Estimated by a model fitted to DFT

- cubic ScPd3(110) grown on 2H-AgAlO2(10-10): ML-r²SCAN+rVV10 (remark: this method failed a lab check: work of separation) work of separation 1.81 J/m²
- F-43m AlP(110) on Fm-3m BaF2(110): ML-r²SCAN+rVV10 work of separation 0.85 J/m²
- orthorhombic SrSn(111) grown on cubic SiGe(110): ML-r²SCAN+rVV10 (remark: this method failed a lab check: work of separation) work of separation 1.54 J/m²
- α-MoB(001) grown on α-Ti3SiC2(10-12): ML-r²SCAN+rVV10 work of separation 4.31 J/m²
- cubic LaH2(110) grown on cubic SiC2N4(110): ML-r²SCAN+rVV10 (remark: this method failed a lab check: work of separation) work of separation 1.43 J/m²
- hexagonal Hf2S(0001) grown on hexagonal AlB2(0001): ML-r²SCAN+rVV10 work of separation 5.43 J/m²
- cubic Mo3Ge(111) grown on hexagonal ScAl3C3(0001): ML-r²SCAN+rVV10 (remark: this method failed a lab check: work of separation) work of separation 2.96 J/m²
- orthorhombic IrSi(010) grown on tetragonal ZnGeAs2(101): ML-r²SCAN+rVV10 (remark: this method failed a lab check: work of separation) work of separation 1.84 J/m²
- hexagonal AuSn(10-10) grown on tetragonal AgGaSe2(110): ML-r²SCAN+rVV10 (remark: this method failed a lab check: work of separation) work of separation 0.89 J/m²
- ε-Cu15Si4(110) grown on cubic Laves phase YPt2(110): ML-r²SCAN+rVV10 work of separation 3.25 J/m²
- cubic LuRh2(111) grown on trigonal SrZn2P2(0001): ML-r²SCAN+rVV10 (remark: this method failed a lab check: work of separation) work of separation 2.29 J/m²
- trigonal Rb2PtC2(10-10) grown on rhombohedral LaAlO3(01-12): ML-r²SCAN+rVV10 work of separation 1.46 J/m²